Surrogate-model predictions

copper(111)/barium oxide (110) (rock salt type) was studied in surrogate r2SCAN+rVV10 (remark: this method failed a lab check: a work of adhesion's change between two substrates), where its interfacial cleavage energy equals 1.07 J/m2.

potassium(110)/Sr-ended strontium molybdate(IV) (001) (cubic perovskite type) was studied in surrogate r2SCAN+rVV10 (remark: this method has passed no lab check, and failed one on pairs that react), where its interfacial cleavage energy equals 0.37 J/m2.

Within surrogate r2SCAN+rVV10, cubic VTc(100) deposited on cubic SrHg(100) is found to have a work of separation (WoS) of 2.38 J/m2.

cubic MgAu(111) deposited on orthorhombic Ru2Si(001) was studied in surrogate r2SCAN+rVV10, where its work of separation (WoS) equals 2.77 J/m2.

orthorhombic zinc germanium nitride (100) deposited on cubic sodium oxide (111) was studied in surrogate r2SCAN+rVV10, where its work of separation (WoS) equals 1.09 J/m2.

tetragonal TaRu(110) deposited on tetragonal Ta2Ni(110) was studied in surrogate r2SCAN+rVV10, where its work of separation (WoS) equals 5.49 J/m2.

Within surrogate r2SCAN+rVV10, titanium aluminide (101)/silicon nitride (0001) (α-silicon nitride structure) (remark: this method failed its lab check) is found to have an interfacial cleavage energy of 2.88 J/m2.

cubic aluminum(110) deposited on hexagonal lanthanum fluoride selenide (10-12) was studied in surrogate r2SCAN+rVV10 (remark: this method failed a lab check: work of separation), where its work of separation (WoS) equals 0.96 J/m2.